Estimated by a model fitted to DFT

estimated DFT-r2SCAN predicts that Ta migration by the interstitial mechanism in SiC [P63mc] (4H, charge +2) has a migration barrier of 2.46 eV.

ML-DFT-HSE06 predicts that F migration by the interstitial mechanism in TiO2 [I41/amd] (anatase, charge -1) has a migration barrier of 0.51 eV.

ML-estimated DFT-r2SCAN gives W<sub>i</sub> migration in Y<sub>2</sub>O<sub>3</sub> (yttrium(III) oxide) [Ia-3] (bixbyite, +4 charge state) a migration barrier of 2.23 eV.

surrogate DFT-r2SCAN predicts that Cd<sub>i</sub> migration in ZrO<sub>2</sub> (zirconium oxide) [P4<sub>2</sub>/nmc] (tetragonal, +2 charge state) has a migration barrier of 1.78 eV.

surrogate DFT-HSE06 predicts that diffusion of the Y<sub>Ge</sub>-V<sub>Ge</sub> complex in Ge (germanium) [Fd-3m] (diamond-cubic, +3 charge state) has a migration barrier of 1.97 eV.

surrogate DFT-r2SCAN predicts that Fe<sub>i</sub> migration in GeO<sub>2</sub> (germanium oxide) [P4<sub>2</sub>/mnm] (rutile, neutral) has a migration barrier of 0.36 eV.

ML-estimated DFT-r2SCAN gives Ti<sub>i</sub> migration in InGaZnO<sub>4</sub> (indium gallium zinc oxide) [P2/m] (ordered crystalline, +3 charge state) a migration barrier of 1.35 eV.

estimated DFT-HSE06 gives diffusion of the Ti<sub>Zn</sub>-V<sub>Zn</sub> complex in ZnTe (zinc telluride) [F-43m] (zinc-blende, -2 charge state) a migration barrier of 1.51 eV.